Estimates for ideal, clean interfaces

According to estimated r²SCAN+rVV10, K2O(110) (Fm-3m)/Mg2Si(110) (Fm-3m) has an interface separation energy of 1.45 J m⁻². According to estimated r²SCAN+rVV10, Nb3Se4(10-10) (P63/m)/TmAu(110) (Pm-3m) has an interface separation energy of 2 J m⁻². At the estimated r²SCAN+rVV10 level, Cu(110) (Fm-3m)/Ga2O3(01-12) (R-3c) (remark: this method failed a lab check: work of separation) shows an interface separation energy of 1.45 J m⁻². According to estimated r²SCAN+rVV10, MgBe2N2(0001) (P-3m1)/CaF2(111) (Fm-3m) has an interface separation energy of 0.47 J m⁻².